Estimated by a model fitted to DFT

B2 YAg(110) on a triclinic In4Sn3O12(001) substrate | estimated r2SCAN+rVV10 (remark: this method failed a lab check: work of separation) | work of interfacial separation 3.4 J/m²
Pm-3m FeRh(110) on P4/mmm K2PdCl4(201) | estimated r2SCAN+rVV10 (remark: this method failed a lab check: work of separation) | work of interfacial separation 1.1 J/m²
fcc Al(100) on an orthorhombic InVO4(010) substrate | estimated r2SCAN+rVV10 (remark: this method failed a lab check: work of separation) | work of interfacial separation 1.7 J/m²
fcc Ag(111) on a cubic Cu3Au(111) substrate | estimated r2SCAN+rVV10 | work of interfacial separation 2.4 J/m²
P-3m1 Ta2C(0001) on I4/mcm Hf2Ge(211) | estimated r2SCAN+rVV10 | work of interfacial separation 4.6 J/m²
I4/mmm K2MgH4(001) on Pnma AlO2H(100) | estimated r2SCAN+rVV10 | work of interfacial separation 0.4 J/m²
tetragonal TlInSe2(110) on a trigonal HfSe2(0001) substrate | estimated r2SCAN+rVV10 | work of interfacial separation 0.2 J/m²
Pm-3n Mo3Si(100) on Pm-3m MgAg(100) | estimated r2SCAN+rVV10 | work of interfacial separation 2.7 J/m²
orthorhombic Cu2GeTe3(101) on a tetragonal HfO2(101) substrate | estimated r2SCAN+rVV10 (remark: this method failed a lab check: work of separation) | work of interfacial separation 0.8 J/m²
cubic CsAu(110) on an orthorhombic GdAlO3(100) substrate | estimated r2SCAN+rVV10 | work of interfacial separation 0.4 J/m²
AuCu3-type TmIn3(110) on a B2 ErMg(110) substrate | estimated r2SCAN+rVV10 | work of interfacial separation 2.2 J/m²
Hf(0001) deposited on YAlO3(010) | estimated r2SCAN+rVV10 (remark: this method failed a lab check: a work of adhesion's change between two substrates) | work of separation (WoS) 3.2 J/m²
P-62m TaN(10-11) on Fm-3m Pt(110) | estimated r2SCAN+rVV10 | work of interfacial separation 4 J/m²
cubic LaPb3(110) on a tetragonal CoPt(001) substrate | estimated r2SCAN+rVV10 | work of interfacial separation 2.6 J/m²
cubic SrHg(110) on a β-Mo2N(100) substrate | estimated r2SCAN+rVV10 | work of interfacial separation 1.9 J/m²
cubic ScN(100) on a trigonal MgI2(0001) substrate | estimated r2SCAN+rVV10 | work of interfacial separation 0.3 J/m²